Estimates for ideal, clean interfaces

Calculations on Fm3̄m tantalum carbide (100) on a R3̄m HgIn(101̄4) substrate with ML-estimated r2SCAN+rVV10 yield an interface separation energy of 1.19 J/m^2. With ML-estimated r2SCAN+rVV10, we obtain for Fm3̄m aluminum(100) on an I4₁/amd tungsten monoboride (112) substrate an interface separation energy of 3 J/m^2. Calculations on I4̄2d zinc tin arsenide (100) on a R3̄m LaCuO₂(011̄2) substrate with ML-estimated r2SCAN+rVV10 yield an interface separation energy of 0.84 J/m^2. With ML-estimated r2SCAN+rVV10, we obtain for C2/c Cu₆Sn₅(100) on a Fd3̄m LaNi₂(110) substrate an interface separation energy of 2.67 J/m^2.